Estimates for ideal, clean interfaces

compound, functional, remark, work of separation [J/m²]
cubic Nb3Te(111)/trigonal TiSe2(0001) interface, estimated r2SCAN+rVV10, -, 2
orthorhombic Cu2SnTe3(010)/tetragonal FeNi(100) interface, estimated r2SCAN+rVV10, -, 2.2
cubic Ni3Si(100)/SiO2(001) [P43212] interface, estimated r2SCAN+rVV10, this method failed a lab check: work of separation, 2.4
orthorhombic TaNi3(010)/tetragonal Cu2HgSiTe4(001) interface, estimated r2SCAN+rVV10, this method failed a lab check: work of separation, 2.9